Compound & Symmetry & Method & Remark & Estimated band-gap energy [eV] \\
\hline
FeNbS4 & Pmn21 & ML-HSE06 & - & 0.03 \\
Ba2CuSi4Pt2O15 & P-1 & ML-HSE06 & - & 3.16 \\
NiSO4 & P2_1/m & ML-HSE06 & - & 5.31 \\
VBrF2 & P-1 & ML-HSE06 & - & 2.71 \\
Ba2Hf3O8 & C2/m & ML-G0W0 with spin-orbit coupling & - & 6.36 \\
CaTi(PO4)2 & P-3 & ML-HSE06 & - & 4.25 \\
Cd2Ga6S11 & C2 & ML-HSE06 & - & 3.03 \\
Ba2InIrO6 & Fm-3m & ML-HSE06 & - & 1.13 \\
ordered Ba1.2Sr0.8NaIO6 & Imm2 & ML-HSE06 & - & 3.68 \\
MnIn2HfS4 & P2/m & ML-HSE06 & - & 0.04 \\
BaYb2CoO5 & Pnma & ML-HSE06 & - & 3.26 \\
TiTa2S6 & P6_3/mcm & ML-HSE06 & - & 0.00 \\
Ca2Zr3PbO9 & Imm2 & ML-HSE06 & - & 4.80 \\
LaCoO3 & Pnma & ML-HSE06+D3 & - & 2.65 \\
BeSiN2 & I-42d & ML-DD-RSH-CAM & - & 5.81 \\
Sr3AlO3NH2 & Cmce & ML-HSE06 & - & 4.88 \\
ordered Mg0.5Cd0.5Br2 & R-3m & ML-HSE06 & - & 4.44 \\
LuTa6S8 & P2/c & ML-HSE06 & - & 0.00 \\
monoclinic KPb2Br5 & - & ML-HSE06 & - & 3.98 \\
K2TlBi2F10 & Pmmm & ML-HSE06 & - & 2.86 \\
Zn2(BO3)(OH) & P21 & ML-HSE06 & - & 4.96 \\
Ba5Lu3Ga9Se4O19 & P1 & ML-GW (G0W0@r²SCAN) & - & 4.44 \\
Tb5As2O10Cl & C2/m & ML-HSE06 & 4f levels left out & 4.50 \\
Sr6Be3Te5Se4 & I-42m & ML-HSE06 & - & 2.45 \\